Learned estimates of DFT results for materials that may not exist (not calculations)

[ML-r²SCAN+U] MnBeAm₂O₆ (C2/m, no. 12): splitting between the top valence band and the next same-spin band = 0.028 eV
[ML-r²SCAN] OsLi₆CsO₆ (R3̄m, no. 166): splitting between the top valence band and the next same-spin band = 0.032 eV
[ML-r²SCAN+rVV10] RbNaPuS3 (Cmcm): splitting between the top valence band and the next same-spin band = 0.044 eV
[ML-r²SCAN+U] Mg2Mn3Fe4W2O20 (P-1): splitting between the top valence band and the next same-spin band = 0.057 eV
[ML-r²SCAN+rVV10] ReK₂Br₂At₄ (C2/m, no. 12): splitting between the top valence band and the next same-spin band = 0.093 eV
[ML-r²SCAN+U] BaSbCrF6 (P3m1): splitting between the top valence band and the next same-spin band = 0.060 eV
[ML-r²SCAN+U] Sc3Cr2Ti(PO4)6 (P1): splitting between the top valence band and the next same-spin band = 0.898 eV
[ML-r²SCAN+U+rVV10] Rb2MnCl3F (Immm): splitting between the top valence band and the next same-spin band = 0.137 eV
[ML-r²SCAN] Ni₃Co₆Li₂Rb₆SeO₁₂ (P4mm, no. 99): splitting between the top valence band and the next same-spin band = 0.015 eV
[ML-r²SCAN+U] Ba5Ni8Mn4O21 (I4/m): splitting between the top valence band and the next same-spin band = 0.006 eV
[ML-r²SCAN+U] Ni₄In₂Am₃As₂P₄O₂₄ (P1̄, no. 2): splitting between the top valence band and the next same-spin band = 0.020 eV
[ML-r²SCAN+U] GaMn15O32 (R-3m): splitting between the top valence band and the next same-spin band = 0.011 eV
[ML-r²SCAN+rVV10] Eu₂Cs₃F₂Br₅ (I4/mmm, no. 139): splitting between the top valence band and the next same-spin band = 0.001 eV
[ML-r²SCAN+rVV10] GeCeH₂Br₄ (P6₃/mmc, no. 194): splitting between the top valence band and the next same-spin band = 0.094 eV
[ML-r²SCAN] Cr₈Cd₃NiS₁₆ (R3m, no. 160): splitting between the top valence band and the next same-spin band = 0.007 eV
[ML-r²SCAN] V₁₁IrBa₂₀O₄₈ (Pm, no. 6): splitting between the top valence band and the next same-spin band = 0.022 eV
[ML-r²SCAN] Eu₃K₃As₂P₄S₂₁ (Cc, no. 9): splitting between the top valence band and the next same-spin band = 0.002 eV
[ML-r²SCAN+U] NaCrW₂O₈ (C2/m, no. 12): splitting between the top valence band and the next same-spin band = 0.100 eV
[ML-r²SCAN+rVV10] Cs2NpF6 (P-3): splitting between the top valence band and the next same-spin band = 0.005 eV
[ML-r²SCAN] Fe₂Hf₃Na₆N₈ (Ibam, no. 72): splitting between the top valence band and the next same-spin band = 0.030 eV
[ML-r²SCAN+U] MoMnBa₂O₆ (I4/mmm, no. 139): splitting between the top valence band and the next same-spin band = 0.279 eV
[ML-r²SCAN+rVV10] AgCu(NH₃)₄(OCN)₃ (C2/m, no. 12): splitting between the top valence band and the next same-spin band = 0.357 eV
[ML-r²SCAN+U] Ce₃CI₅ (P1̄, no. 2): splitting between the top valence band and the next same-spin band = 0.038 eV
[ML-r²SCAN] RuRhF6 (R-3): splitting between the top valence band and the next same-spin band = 0.019 eV